Surrogate-model predictions for possibly hypothetical materials (not first-principles results).

ML-HSE06 on a learned potential's paths gives vacancy-mediated Mg self-diffusion in Mg3N4W in Pmn21 (ion charge: 2, path: the easiest) a migration energy ΔE_m of 1.2 eV.
ML-HSE06 on a learned potential's paths gives vacancy-mediated O self-diffusion in Al3NO3 in Pnma (ion charge: -2, path: the easiest) a migration energy ΔE_m of 1.6 eV.
ML-HSE06 on a learned potential's paths predicts that vacancy-mediated Cu self-diffusion in Cu3Mn2O8 in P-1 (ion charge: 2, path: the easiest) has a migration energy ΔE_m of 1.0 eV.
ML-r2SCAN on a learned potential's paths gives vacancy-mediated Zn self-diffusion in zinc tungstate (ZnWO4) in P-1 (ion charge: 2, path: the easiest) a migration energy ΔE_m of 1.1 eV.
ML-HSE06 on a learned potential's paths gives interstitial Ge diffusion in GeMoNi in F-43m (path: the easiest) a migration energy ΔE_m of 0.9 eV.
ML-r2SCAN on a learned potential's paths gives O migration by the vacancy mechanism in BaTiO3 in Pm-3m (charge: -2, path: the easiest) a migration energy ΔE_m of 0.6 eV.
ML-r2SCAN+rVV10 on a learned potential's paths predicts that vacancy-mediated O self-diffusion in Cu3K12Nb10O40Pa3 in C2 (ion charge: -2, path: the easiest) has a migration energy ΔE_m of 0.9 eV.
ML-r2SCAN on a learned potential's paths predicts that vacancy-mediated F self-diffusion in F6HfMn in R-3 (ion charge: -1, path: the easiest) has a migration energy ΔE_m of 0.5 eV.
ML-r2SCAN on a learned potential's paths gives vacancy-mediated Ag self-diffusion in Ag2CuI4O12 in P21/c (ion charge: 1, path: the easiest) a migration energy ΔE_m of 0.9 eV.
ML-HSE06 on a learned potential's paths gives vacancy-mediated Ni self-diffusion in GaInNi4O7 in P422 (ion charge: 2, path: the easiest) a migration energy ΔE_m of 1.0 eV.
ML-r2SCAN+rVV10 on a learned potential's paths gives interstitial Se diffusion in ordered Mg0.4Hg0.6Se in I-4m2 (path: the easiest) a migration energy ΔE_m of 0.2 eV.
ML-r2SCAN on a learned potential's paths gives Mo migration by the vacancy mechanism in Mo3Ge in Pm-3n (path: the easiest) a migration energy ΔE_m of 1.6 eV.
ML-r2SCAN on a learned potential's paths predicts that Nb migration by the vacancy mechanism in Nb9Fe5Pt6 in P63mc (path: the easiest) has a migration energy ΔE_m of 1.4 eV.
ML-HSE06 on a learned potential's paths gives interstitial Ag diffusion in wurtzite-stannite Ag2GeS4Zn (ion charge: 1, path: the easiest) a migration energy ΔE_m of 0.2 eV.
ML-r2SCAN on a learned potential's paths predicts that vacancy-mediated C self-diffusion in Al3CHf5 in P63/mcm (path: the easiest) has a migration energy ΔE_m of 2.7 eV.
ML-HSE06 on a learned potential's paths predicts that Na migration by the vacancy mechanism in Ba4Na2NiSe2O3 in Pna21 (charge: 1, path: the easiest) has a migration energy ΔE_m of 0.5 eV.
ML-r2SCAN+rVV10 on a learned potential's paths predicts that vacancy-mediated S self-diffusion in B2Ba2MgS6 in R-3m (ion charge: -2, path: the easiest) has a migration energy ΔE_m of 0.8 eV.
ML-HSE06 on a learned potential's paths predicts that interstitial Na diffusion in Cr2LiNaO7 in Cmcm (ion charge: 2, path: the easiest) has a migration energy ΔE_m of 0.4 eV.
ML-r2SCAN on a learned potential's paths predicts that interstitial B diffusion in B2Co2La in I4/mmm (path: the easiest) has a migration energy ΔE_m of 2.1 eV.
ML-r2SCAN on a learned potential's paths gives interstitial Hf diffusion in HfN4TaTb in Pnma (ion charge: 3, path: the easiest) a migration energy ΔE_m of 1.4 eV.
ML-HSE06 on a learned potential's paths predicts that interstitial Cu diffusion in cupric oxide (CuO) in Fm-3m (ion charge: 2, path: the easiest) has a migration energy ΔE_m of 0.4 eV.
ML-r2SCAN+rVV10 on a learned potential's paths gives vacancy-mediated Cu self-diffusion in CuOScTe in P4/nmm (ion charge: 3, path: the easiest) a migration energy ΔE_m of 0.2 eV.
ML-HSE06 on a learned potential's paths gives vacancy-mediated In self-diffusion in GdIn3S6 in P21/m (ion charge: 2, path: the easiest) a migration energy ΔE_m of 1.0 eV.
ML-r2SCAN on a learned potential's paths gives vacancy-mediated La self-diffusion in Ga4La3Sr9Zn8 in P1 (path: the easiest) a migration energy ΔE_m of 1.1 eV.